ML estimates for real and hypothetical materials (not simulated directly).

We ran ML-r2SCAN+rVV10 on AlGeSe$_3$ in P$\bar{3}$1m (remark: without LO-TO splitting) and found that its ω$_{max}$(Γ) is 360 cm^-1.

When Sr3CoO5 in I4/mcm is calculated with ML-r2SCAN+U (remark: without LO-TO splitting), the ω$_{max}$(Γ) is 725 cm^-1.

When TiFeB$_2$O$_6$ in Immm is calculated with ML-r2SCAN+U (remark: without LO-TO splitting), the ω$_{max}$(Γ) is 1275 cm^-1.

When SmBi2O4Cl in P4/mmm is calculated with ML-r2SCAN (remark: without LO-TO splitting), the ω$_{max}$(Γ) is 531 cm^-1.

When VNb$_3$Mn$_2$O$_{12}$ in Pc is calculated with ML-r2SCAN+U (remark: without LO-TO splitting), the ω$_{max}$(Γ) is 878 cm^-1.

We ran ML-r2SCAN on Sr4Zr3SeO13 in P3 (remark: without LO-TO splitting) and found that its ω$_{max}$(Γ) is 791 cm^-1.

We ran ML-r2SCAN on CaMgZnN2 in R-3m (remark: without LO-TO splitting) and found that its ω$_{max}$(Γ) is 597 cm^-1.

When Ta$_3$KCs$_2$N$_6$ in C2 is calculated with ML-r2SCAN (remark: without LO-TO splitting), the ω$_{max}$(Γ) is 979 cm^-1.

When Pt$_2$Ca$_8$Ge in P4/mmm is calculated with ML-r2SCAN (remark: without LO-TO splitting), the ω$_{max}$(Γ) is 227 cm^-1.

When La5Ga2O12 in C2 is calculated with ML-PBEsol+U (remark: without LO-TO splitting), the ω$_{max}$(Γ) is 679 cm^-1.

When C$_{13}$H$_{14}$FNO$_6$ in P$\bar{1}$ is calculated with ML-r2SCAN+rVV10 (remark: without LO-TO splitting), the ω$_{max}$(Γ) is 3351 cm^-1.

We ran ML-r2SCAN on PdBe$_2$CaSe$_2$O$_8$ in C2/c (remark: without LO-TO splitting) and found that its ω$_{max}$(Γ) is 985 cm^-1.

We ran ML-r2SCAN+U on CaSi$_3$O$_8$ in Cm (remark: without LO-TO splitting) and found that its ω$_{max}$(Γ) is 1256 cm^-1.

When AlY in Pm$\bar{3}$m is calculated with ML-r2SCAN (remark: without LO-TO splitting), the ω$_{max}$(Γ) is 228 cm^-1.

We ran ML-r2SCAN on SnCa$_2$S$_4$ in I$\bar{4}$2d (remark: without LO-TO splitting) and found that its ω$_{max}$(Γ) is 356 cm^-1.

We ran ML-r2SCAN on CuRb$_2$Cl$_4$ in Cmce (remark: without LO-TO splitting) and found that its ω$_{max}$(Γ) is 298 cm^-1.